Properties predicted by machine learning for real and hypothetical materials (not first-principles results).

[ML-r²SCAN] Hf4BN3 (No. 194) (remark: without LO-TO splitting): top optical phonon = 646 cm-1
[ML-r2SCAN with HSE06's shift] amorphous Hf0.85In0.15Ox (remark: a learned potential made the glass; this method failed a lab check): estimated Tauc gap = 4.9 eV
[ML-r²SCAN] Hf4TlC2(0001) surface (No. 194): surface energy = 1.7 J/m2
[ML-HSE06] In3AlO6 (No. 148), H(i) center (remark: further charges may be stable): transition level above valence band (+1/0) = 3.3 eV
[ML-r2SCAN with HSE06 band edges] diamond(001) covered by CaSi (remark: this method failed a lab check): electron barrier = 4.2 eV
[ML-r²SCAN] crystalline Re3Ti/amorphous HfO2 gate stack (remark: a learned potential made the glass): unrelaxed work of separation = 3.2 J/m²
[ML-r²SCAN] LaCaPd2Si2 (No. 164): phonon-limited resistivity at 300 K = 31 μΩ cm
[ML-r2SCAN+rVV10] monoclinic HfSe3(001)/orthorhombic CaZrO3(001) interface (remark: this method failed a lab check): work of separation = 0.4 J/m²